These calculated values have been blurred a little, so none is exact.

Property: unrelaxed work of separation; system: 1L-MoS₂ supported on rhodium ditelluride; approximate r²SCAN+rVV10 value: 0.2 J/m².
For the unrelaxed work of separation of Ti₃Ru on top of a-HfO₂ (remark: a learned potential made the glass), approximate DFT-r2SCAN yields about 3.68 J/m².
Note on 1L-phosphorene supported on lead (110): unrelaxed work of separation with approximate r²SCAN+rVV10 is about 0.02 J/m².
When monolayer BiOCl on Sb(0001) is treated with approximate r²SCAN+rVV10, the unrelaxed work of separation is about 0.05 J/m².
